These calculated values have been blurred a little, so none is exact.

For the magnesium-lithium pair (Mg_Si–Li_i) in alpha-quartz SiO2, the ε(+1/0) − Ev at the approximate PBE0 level of theory is 1.49 eV.
The entry for the germanium-nitrogen pair (Ge_Si–N_O) in alpha-quartz SiO2 records the approximate PBE0 ε(+1/0) − Ev as about 1.39 eV.
As for the niobium-hydrogen pair (Nb_Zr–H_i) in m-ZrO2, the ε(+1/0) − Ev with approximate HSE06 comes out at about 3.97 eV.
Approximate r²SCAN puts the ε(+4/+3) − Ev for Be on Ga's site next to N on O's site in beta-Ga2O3 (C2/m) (remark: Be_Ga–N_O(+4) has rearranged away from the named sites; Be_Ga–N_O(+4) may not be converged; the host may rearrange around Be_Ga–N_O(+3); the host may rearrange around Be_Ga–N_O(+4)) at 0.02 eV.
The value we adopt for the approximate r²SCAN ε(0/-1) − Ev of the silicon-yttrium pair (Si_Hf–Y_Hf) in polar orthorhombic HfO2 (Pca2_1, #29) is 0.28 eV.
Approximate PBE0 predicts the ε(0/-2) − Ev for the magnesium-silicon pair (Mg_Al–Si_Al) in corundum (Al2O3) to be about 8.0 eV.
Property: ε(+2/+1) − Ev; system: Hf on Al's site next to Si on Al's site in wurtzite AlN (P63mc); approximate PBE0 value: about 4.47 eV.
The approximate PBE0 number for the ε(0/-1) − Ev of a vacancy of Be next to a vacancy of Be in wurtzite BeO (P63mc) (remark: v_Be–v_Be can rearrange into a lower defect) is 1.86 eV.
